A fitted model's guesses for known or invented materials:

Q: What does ML-r2SCAN with HSE06's shift give for a-TiO2–SrO–MgO (36 mol% TiO2, 36 mol% SrO, 28 mol% MgO) (remark: a learned potential made the glass; this method failed a lab check)?
A: The predicted Tauc gap is 4.71 eV.

Q: What does ML-r2SCAN with HSE06's shift give for a-ZrO2–SiO2–Al2O3–HfO2 (63.2 mol% ZrO2, 25.9 mol% SiO2, 3.6 mol% Al2O3, 7.3 mol% HfO2) (remark: a learned potential made the glass; this method failed a lab check)?
A: The predicted Tauc gap is 5.35 eV.

Q: What does ML-r2SCAN with HSE06's shift give for a-Al2O3–BaO (72.4 mol% Al2O3, 27.6 mol% BaO) (remark: a learned potential made the glass; this method failed a lab check)?
A: The predicted Tauc gap is 5.63 eV.

Q: What does ML-r2SCAN with HSE06's shift give for a-Ge31Si39Te30 (at.%) (remark: a learned potential made the glass; this method failed a lab check)?
A: The predicted Tauc gap is 0.66 eV.

Q: What does ML-r2SCAN with HSE06's shift give for a-TiO2–Nb2O5–GeO2 (59.3 mol% TiO2, 23.5 mol% Nb2O5, 17.3 mol% GeO2) (remark: a learned potential made the glass; this method failed a lab check)?
A: The predicted Tauc gap is 4.13 eV.

Q: What does ML-r2SCAN with HSE06's shift give for amorphous Ge37In9Te54 (remark: a learned potential made the glass; this method failed a lab check)?
A: The predicted Tauc gap is 0.41 eV.

Q: What does ML-r2SCAN with HSE06's shift give for a-Ge21Sb36Te43 (at.%) (remark: a learned potential made the glass; this method failed a lab check)?
A: The predicted Tauc gap is 0.39 eV.

Q: What does ML-r2SCAN with HSE06's shift give for amorphous As oxynitride with 46% N (remark: a learned potential made the glass; this method failed a lab check)?
A: The predicted Tauc gap is 3.14 eV.

Q: What does ML-r2SCAN with HSE06's shift give for a-W0.6B0.4O1.69N0.48 (remark: a learned potential made the glass; this method failed a lab check)?
A: The predicted Tauc gap is 3.52 eV.

Task: estimate the ML-r2SCAN with HSE06's shift result for a-La2O3–HfO2 (86.9 mol% La2O3, 13.1 mol% HfO2) (remark: a learned potential made the glass; this method failed a lab check).
Answer: predicted Tauc gap 4.92 eV

Task: estimate the ML-r2SCAN with HSE06's shift result for a-Si0.53Al0.47O0.98N0.53 (remark: a learned potential made the glass; this method failed a lab check).
Answer: predicted Tauc gap 5.33 eV

Q: What does ML-r2SCAN with HSE06's shift give for a-HfO2–In2O3–Ta2O5 (83 mol% HfO2, 12.3 mol% In2O3, 4.7 mol% Ta2O5) (remark: a learned potential made the glass; this method failed a lab check)?
A: The predicted Tauc gap is 4.69 eV.